Formula  Space group  Functional  Remark  Result
LiHf2Ge2  P4/mbm  ML-DFT (r2SCAN)  -  average interband contribution to Im(ε) in the 800–2500 nm range 23.9
Sc12Sn3Sb10As3Se6S3  P4mm  ML-r²SCAN+rVV10  -  small-sphere absorption in water over the 700–1350 nm range 5.89 μm²/μm³
ScAu$_{2}$Ag intermetallic  P4/mmm  ML-DFT (r2SCAN)  -  real part ε$_{1}$ of the complex permittivity for 633 nm light -6.5
BaPt$_{5}$Sn$_{2}$ intermetallic  P2$_{1}$/c  ML-DFT (r2SCAN)  -  lowest plasmon excitation energy 12.3 eV
a-Sn$_{0.43}$B$_{0.41}$P$_{0.16}$O$_{1.88}$  -  ML-r²SCAN+rVV10  a learned potential made the glass  mean bond length 1.801 Å
P-421c Pd4Se(100) on I4/mmm Ba2HfS4(110)  -  ML-r²SCAN+rVV10  -  interface dipole (ID) 0.23 eV
scandium cobalt iridium silicide (Sc$_{4}$Co$_{3}$IrSi$_{4}$)  P3m1  ML-DFT (r2SCAN)  -  net magnetization 0.000 μB per atom
C$_{2}$SSnTi$_{4}$  P$\bar{6}$m2  ML-r²SCAN+rVV10  -  plasmonic FOM (−Re ε/Im ε) at 633 nm 0.01
hafnium gallium germanide (Hf$_{5}$GaGe$_{3}$)  P6$_{3}$/mcm  ML-DFT (r2SCAN)  -  bulk modulus of elasticity 138 GPa
C$_{2}$MnO$_{22}$P$_{4}$S$_{6}$  P2$_{1}$/c  ML-r²SCAN+U  -  elastic modulus c$_{11}$ 36 GPa
Sc$_{4}$ZnInGa$_{2}$ intermetallic  R$\bar{3}$m  ML-DFT (r2SCAN)  -  width of the hyperbolic frequency range 0.000 eV
cesium copper sulfide (Cs$_{2}$CuS$_{2}$)  Immm  ML-r²SCAN+rVV10 shifted to the HSE06 gap  -  ideal solar cell efficiency for a 0.5 μm thick absorber with direct absorption only 15.4 %
niobium vanadium boride (Nb$_{2}$VB$_{2}$)  Pnnm  ML-DFT (r2SCAN)  -  minimum unscreened plasma frequency 3.22 eV
copper tantalum sulfide (Cu$_{3}$Ta$_{8}$S$_{24}$)  Pm  ML-DFT (r2SCAN)  -  charge-current spin polarization P$_{j}$ -8 %
Nd3MnAlS7  P63  ML-r²SCAN and HSE06  -  RI 2.51
Al$_{3}$Sb$_{2}$ScSe$_{12}$Sn  P6$_{3}$  ML-r²SCAN+rVV10 and r²SCAN  -  largest longitudinal piezoelectric charge coefficient 11.8 pC/N